formula	space group	theory	bulk elastic modulus [GPa]
ordered CuGa1.5In1.5	P-62m	ML-r2SCAN meta-GGA	70
Mg8RhGa2	C2/m	ML-r2SCAN meta-GGA	52
Sc5AlBi2S12	I4/mcm	ML-r2SCAN meta-GGA	64
ZnAlGeN3	P2_1	ML-r2SCAN meta-GGA	196
Te6RuSn2	P-62m	ML-r2SCAN meta-GGA	34.7
barium gadolinium ruthenium oxide Ba2GdRuO6	Fm-3m	ML-r2SCAN meta-GGA	146
Y-Co-Pt-Al compound YCoPt6Al4	P-6m2	ML-r2SCAN meta-GGA	177
Ti3(SbO4)4(O2)2	P-1	ML-r2SCAN meta-GGA	69
C12H22P6O10	P-1	ML-r²SCAN+rVV10	12.5
Th2GeAs	R-3m	ML-r2SCAN meta-GGA	97
Lu-Sc-In compound Lu4ScIn5	P4/mmm	ML-r2SCAN meta-GGA	67
Y3Mn3GaOs6O30	R-3	ML-r²SCAN+rVV10	86
Ba11Fe6O8(AsO4)8	C2/m	ML-r2SCAN meta-GGA	80
Mg2BAs2H	C2/c	ML-r2SCAN meta-GGA	51.6
tetragonal Heusler Rh2MnSb	-	ML-r2SCAN meta-GGA	184
francium sodium thallium fluoride Fr2NaTlF6	Fm-3m	ML-r2SCAN meta-GGA	39.1